DyZr6Sc6N5 in P2/m, neutral Zr vacancy, Zr-rich / ML-r2SCAN / formation energy: 2.9 eV
BaGa7NiAgPd2 in R-3m, No. 166 / ML-r2SCAN / formation energy: -0.4 eV per atom
Cs2TlSbH6 in P-1, No. 2 / ML-HSE06 / estimated band gap: 2.2 eV
MgCu2-type ScNi2, neutral Sc-site vacancy (V_{Sc}), Sc-rich conditions / ML-r2SCAN / formation energy: 2.2 eV
amorphous 94.7HfO2–5.3Ga2O3 (mol%) / ML-r2SCAN (remark: a learned potential made the glass) / static dielectric constant: 18
amorphous Ta63Mg22Ag15 oxide / ML-r2SCAN+rVV10 (remark: a learned potential made the glass) / density: 7.4 g/cm³
PbY3VO8 in Cmcm, No. 63 / ML-r2SCAN / hole mass: 3.2 m_e
a-Cu55N33Si12 / ML-r2SCAN (remark: a learned potential made the glass; the modulus is about 15% above a fully relaxed glass's) / Young's modulus: 86 GPa
a-Y0.43Al0.33Si0.24O1.62 / an ML model of a learned potential / density: 3.9 g/cm³
Ag4P2S7 in C2/c / ML-evGW0 / estimated band gap: 3.3 eV
TaPdTe5 in Cmcm, No. 63 / ML-r2SCAN+rVV10 / estimated band gap: 0.0 eV
AgCo5S8 in F-43m, No. 216 / ML-r2SCAN+rVV10 / estimated band gap: 0.0 eV
Mg5V9O13F5 in Pc, No. 7 / ML-r2SCAN+U / formation energy: -2.8 eV per atom
CaAg2Ge in Cm, No. 8, (010) slab / ML-r2SCAN / work function: 3.8 eV
InGaSb2 covered by a-AlGaO3 / ML-r2SCAN with hybrid band edges (remark: a learned potential made the glass; this method failed a lab check) / electron barrier: 1.7 eV
SnP in Fm-3m, (210) surface / ML-r2SCAN / surface energy: 0.5 J/m²